YSi3 (#63) | ML-r2SCAN meta-GGA (remark: probably metallic, and in good metals electrons carry most of the heat) | lower limit of lattice thermal conductivity: 1.18 W/(m K)
BaCaAl9Pt3 (#43) | ML-r2SCAN meta-GGA (remark: probably metallic, and in good metals electrons carry most of the heat) | lower limit of lattice thermal conductivity: 0.830 W/(m K)
BaMgPAl2 (#44) | ML-r2SCAN meta-GGA (remark: probably metallic, and in good metals electrons carry most of the heat) | lower limit of lattice thermal conductivity: 0.795 W/(m K)
Li2Ni3TiO8 (P212121) | ML-r2SCAN+U | lower limit of lattice thermal conductivity: 1.82 W/(m K)
Ta5RuPt4 (#123) | ML-r2SCAN meta-GGA (remark: probably metallic, and in good metals electrons carry most of the heat) | lower limit of lattice thermal conductivity: 0.84 W/(m K)
Tl5Ni4 (#162) | ML-r2SCAN meta-GGA (remark: probably metallic, and in good metals electrons carry most of the heat) | lower limit of lattice thermal conductivity: 0.383 W/(m K)
CoSbO4 (#109) | ML-r2SCAN+U | lower limit of lattice thermal conductivity: 1.82 W/(m K)
Sn3Hg (#223) | ML-r2SCAN meta-GGA (remark: probably metallic, and in good metals electrons carry most of the heat) | lower limit of lattice thermal conductivity: 0.336 W/(m K)